Estimated by a model fitted to DFT

| crystal | space group | system | functional | remark | result |
|---|---|---|---|---|---|
| Hf0.5Zr0.5O2 in hafnia's polar orthorhombic form, with Hf and Zr in alternate (001) planes | - | In on Zr's site next to La on Hf's site | surrogate HSE06 | shallow levels aren't counted | distance of the +2/+1 level below the conduction band 5.18 eV |
| w-AlN | - | substitutional Hf on the Al site immediately neighbouring the I_N substitutional defect | ML-predicted HSE06 | - | reaction energy gain for Hf_Al(+1) + I_N(0) → Hf_Al–I_N(+1) 0.9 eV |
| InGaZnO4 | P2/m | migration of interstitial W, ordered crystalline, charge +2 | surrogate r2SCAN | - | diffusion barrier 1.14 eV |
| polar orthorhombic HfO2 | - | Sc_Hf-Ni_i complex | ML-HSE06 | shallow levels aren't counted | thermodynamic +2/+1 level above the valence band 1.42 eV |
| zinc-blende InP | F-43m | complex of an Ag atom occupying an In site and a C atom occupying a P site | ML-predicted HSE06 | shallow levels aren't counted | transition level for -1/-2 relative to the VBM 0.63 eV |
| α-Al2O3 | - | Ba on Al's site next to Li on Al's site | surrogate HSE06 | - | energy gain upon Ba_Al(+1) + Li_Al(0) → Ba_Al–Li_Al(+1) 2.49 eV |
| zinc-blende ZnSe | - | B_Zn-Ba_Zn pair | ML-estimated HSE06 | shallow levels aren't counted | depth of the +1/-1 level below the CBM 0.02 eV |
| alpha-quartz SiO2 | P3221 | Ge_Si-Y_Si complex | ML-predicted HSE06 | - | reaction energy gain for Ge_Si(0) + Y_Si(+1) → Ge_Si–Y_Si(+1) 0.28 eV |